At the ML-r²SCAN+rVV10 level, Cs2PtSn3 (P-62m) shows a formation energy of -0.36 eV per atom.
According to ML-r²SCAN+rVV10, Ni3Se4 (C2/m) has a formation energy of -0.33 eV per atom.